Rough figures, taken from calculations and perturbed at random

approximate HSE06 gives interstitial C beside substitutional P on the Si sublattice in diamond cubic Si in Fd-3m a charge-neutral pair binding energy of 2 eV.
approximate HSE06 gives a vacancy on the O sublattice immediately neighbouring P at a site normally held by Si in α-quartz SiO2 in P3221 (remark: P_Si–v_O(+3) may not be converged) a reaction energy gain for P_Si(+1) + v_O(+2) → P_Si–v_O(+3) of -2.21 eV.
approximate HSE06 gives the nearest-neighbour pair of a single C atom replacing As and C at a site normally held by As in cubic BAs in F-43m a binding energy with pair and constituents neutral of 0.02 eV.
approximate HSE06 predicts that C on O's site next to a vacancy of O in ferroelectric orthorhombic HfO2 has an equilibrium binding energy at mid-gap of 1.5 eV.